Estimated by a model fitted to DFT

estimated r²SCAN+rVV10 predicts that I4/mmm TaNi2(001) on P-1 HfZrO4(110) [baddeleyite (110)] (remark: this method failed a lab check: work of separation) has an ideal work of separation (W_sep) of 1.62 J m⁻². estimated r²SCAN+rVV10 gives F-43m CdTe(110) on Fm-3m CdF2(110) an ideal work of separation (W_sep) of 0.59 J m⁻². estimated r²SCAN+rVV10 gives the Ta2C (01-11) [P-3m1]/Pd4S (100) [P-42_1c] interface an ideal work of separation (W_sep) of 3.95 J m⁻². estimated r²SCAN+rVV10 predicts that the Ta5Ge3 (110) [I4/mcm]/Ta3Al2C (110) [P4_132] interface has an ideal work of separation (W_sep) of 4.64 J m⁻². estimated r²SCAN+rVV10 gives the RhSi (100) [P2_13]/MgB2 (10-10) [P6/mmm] interface an ideal work of separation (W_sep) of 2.73 J m⁻². estimated r²SCAN+rVV10 gives the Au (100) [Fm-3m]/YB12 (100) [Fm-3m] interface an ideal work of separation (W_sep) of 2.21 J m⁻². estimated r²SCAN+rVV10 predicts that Fm-3m TiN(100) on Fm-3m LaP(100) (remark: this method failed a lab check: work of separation) has an ideal work of separation (W_sep) of 0.98 J m⁻². estimated r²SCAN+rVV10 gives the HoRh (110) [Pm-3m]/BaGeF6 (10-10) [R-3m] interface (remark: this method failed a lab check: work of separation) an ideal work of separation (W_sep) of 1.24 J m⁻². estimated r²SCAN+rVV10 gives the Co (10-10) [P6_3/mmc]/NiS (11-20) [R3m] interface an ideal work of separation (W_sep) of 2.82 J m⁻². estimated r²SCAN+rVV10 predicts that the MoC (10-10) [P-6m2]/AlTaO4 (001) [Pbcn] interface (remark: this method failed a lab check: work of separation) has an ideal work of separation (W_sep) of 0.89 J m⁻². estimated r²SCAN+rVV10 predicts that Cmcm CrB(010) on Cmc21 BaZnF4(110) (remark: this method failed a lab check: work of separation) has an ideal work of separation (W_sep) of 1.34 J m⁻². estimated r²SCAN+rVV10 gives the interface between Tl (0001) and BaO (110) (remark: this method failed a lab check: a work of adhesion's change between two substrates) a separation work of 0.82 J m⁻². estimated r²SCAN+rVV10 gives the Hf3AlN (001) [Cmcm]/VTc (111) [Pm-3m] interface an ideal work of separation (W_sep) of 4.15 J m⁻². estimated r²SCAN+rVV10 gives R-3m PtCoO2(0001) on P63/mmc Pt2Si3(0001) an ideal work of separation (W_sep) of 5.22 J m⁻². estimated r²SCAN+rVV10 predicts that the interface between Ca (001) and Si-terminated W5Si3 (110) (remark: this method has passed no lab check, and failed one on pairs that react) has a separation work of 2.2 J m⁻². estimated r²SCAN+rVV10 gives the MoSe2 (0001) [P6_3/mmc]/BiNbO4 (010) [Pnna] interface an ideal work of separation (W_sep) of 0.27 J m⁻².